Estimates, from a fitted model

# ML-estimated transverse sound velocity [km s⁻¹]; ML-estimated total thermal conductivity [W/(m K)]; ML-estimated formation energy [eV/atom]
EuI₃ | 1.26 1.0 -1.50
PbSe₂O₃ | 1.62 1.1 -0.88
Sr₃Sb₂ [P4/mbm] | 2.06 1.2 -1.13
Cd0.8Ca0.2O | 2.73 4.3 -1.74
Zn₆ZrCaSi₃O₁₅ | 3.22 2.3 -2.68
Ca₀.₈Sr₀.₂ | 2.09 62 -0.04
La0.21Ce0.79Co2P2 | 3.55 5.0 -1.03
MnFeAs₀.₉₅P₀.₀₅ | 2.63 3.4 -0.28